Machine-learning estimates, not calculations

ML-estimated HSE06 run on wurtzite GaN (P63mc, hexagonal), gallium-site vacancy paired with hafnium incorporated on the gallium sublattice finished: binding energy (positive if they attract) (Hf_Ga(+1) + v_Ga(-2) → Hf_Ga–v_Ga(-1)) = 1.49 eV
ML-predicted HSE06 run on α-Al2O3 (R-3c), Ca on Al's site next to interstitial Al finished: binding energy (positive if they attract) (Ca_Al(-1) + Al_i(-1) → Ca_Al–Al_i(-2)) = 0.46 eV
estimated HSE06 run on diamond (C), vanadium substitutional paired with an arsenic substitutional finished: binding energy (positive if they attract) (As_C(0) + vanadium_C(-1) → As_C–vanadium_C(-1)) = 1.62 eV
ML-estimated HSE06 run on zinc-blende GaP (F-43m, cubic), carbon incorporated on the gallium sublattice paired with carbon incorporated on the gallium sublattice finished: binding energy (positive if they attract) (C_Ga(+1) + C_Ga(+1) → C_Ga–C_Ga(+2)) = 0.03 eV